Estimates, from a fitted model

Columns: ML-estimated volume per atom [Å³]; ML-estimated formation enthalpy [eV/atom]; ML-estimated Debye temperature θ_D [kelvin]; ML-estimated coefficient of thermal conductivity [W/m·K]
Cd3AsBrO4: 16.58, -1.33, 240, 1.56
YbH3Rh (space group Pm-3m, cubic): 9.52, -0.60, 330, 16.4
Na2CuSi2O6: 12.59, -2.48, 460, 3.35
NaPO2F2: 13.76, -2.72, 320, 1.62
Ba5Ni2Sb5F (space group Cmcm, orthorhombic): 31.5, -1.24, 190, 3.75
Dy1.85Ho0.15Si2O7 (space group P-1, triclinic): 12.37, -3.58, 480, 2.93
NdNiPO: 15.75, -2.08, 310, 5.2
Ce3Co4Pb13: 24.4, -0.23, 160, 6.5
Ni5Tl2: 13.78, 0.07, 240, 12.5
C7H5Cl5SAu (space group P-1, triclinic): 15.89, -0.12, 170, 1.87
ClCo2H3O3: 10.79, -1.18, 360, 3.74
Pr4AsFO8: 14.75, -3.34, 390, 1.50
Rb4Au5Cl9: 29.2, -1.14, 100, 0.496
Ho2C2Ge4N7: 13.52, -0.58, 440, 6.4
Li3Ca2TaO6: 11.02, -2.95, 500, 2.37
ZrTiSi: 17.50, -0.85, 470, 24.1
TbPr2BrO4: 17.76, -3.58, 310, 2.34
Dy14H9Au: 19.75, -0.52, 230, 4.27
TbNiP2: 16.33, -1.11, 410, 15.4
Zr3CdN: 18.07, -0.93, 350, 15.3
TbMg2Rh2: 19.12, -0.56, 250, 38.5
BaLi2CaV2S8: 23.0, -1.44, 260, 1.18
Mg2Pt3S2O14: 12.19, -1.43, 380, 6.6
Tb2Cu2Sn: 21.0, -0.54, 270, 16.7
Na2RbB6IO10 (space group P212121, orthorhombic): 13.56, -2.51, 400, 1.95
Ag2H5C6SIO5: 13.10, -0.44, 210, 1.14
LaBr3O9: 15.74, -0.71, 260, 1.46
Hf2Zn3Pd: 16.57, -0.49, 280, 15.6
NaSrLaSi3O9: 13.67, -3.30, 470, 1.50
K1.4Cs0.6TeOF4: 19.36, -2.41, 200, 0.64
PH4As4O6Br (space group P6/mmm): 14.88, -1.00, 230, 1.65
V2MnI2O9: 14.37, -1.69, 310, 1.66